Estimates for ideal, clean interfaces

ML-r2SCAN+rVV10 gives cubic RuAl(110) on a tetragonal Ti5Se4(100) substrate a work per unit area to separate the interface into two free surfaces of 1.8 J m-2.
ML-r2SCAN+rVV10 predicts that tetragonal Zr3GeO8(103) on a trigonal Pr2O2S(01-11) substrate has a work per unit area to separate the interface into two free surfaces of 1.5 J m-2.